Rough figures, taken from calculations and perturbed at random

When N on the B site paired with H at an interstitial site in hexagonal boron nitride is calculated with approximate HSE06 hybrid DFT, the trap level E_t − E_v (+/0) is 2.8 eV.

We ran approximate HSE06 hybrid DFT on Ca on Hf's site next to a vacancy of O in monoclinic HfO2 (P21/c) (remark: the host may rearrange around Ca_Hf–v_O(+2); a lower state of Ca_Hf–v_O(+2) may be missing) and found that its trap level E_t − E_v (2+/0) is 1.08 eV.

When Hf on Al's site next to Mg on Al's site in α-Al2O3 (R-3c) is calculated with approximate HSE06 hybrid DFT, the trap level E_t − E_v (0/-) is 7.4 eV.

When interstitial O next to interstitial O in beta-Ga2O3 (C2/m) is calculated with approximate HSE06 hybrid DFT, the trap level E_t − E_v (0/2-) is 2.93 eV.